Learned estimates of DFT results for possibly hypothetical materials.

CoGa2S4 (I-42m) / ML-DFT (r2SCAN) / birefringence 0.04
AuTi2Zn (P63/mmc) / ML-DFT (r2SCAN) / absorption cross section per unit volume of a small sphere in water from 700 to 1350 nm 5.2 μm²/μm³